# Predictions of a model fitted to DFT for real and hypothetical materials

ML-r2SCAN+U predicts that Mg4Mn6O25 (space group P-62m) has an estimated band gap of 0.99 eV. ML-r2SCAN+U gives monoclinic LiCo2P5O15 (space group Pc) (remark: without LO-TO splitting) a highest zone-center phonon of 1330 cm-1. ML-r2SCAN+rVV10 with HSE06 band edges gives the Ti2AlN(0001)/ScAl3C3(0001) contact (remark: this method failed a lab check) an electron barrier of 0.82 eV. ML-r2SCAN+rVV10 with HSE06 band edges gives monoclinic tungsten trioxide-type WO3(010) with a NiAl(110) overlayer an electron barrier of -0.10 eV.